Machine-learning estimates, not calculations

IrSi(101) on a TmIn3(111) substrate by ML-r2SCAN+rVV10 → work of separation (WoS) 2.33 J m-2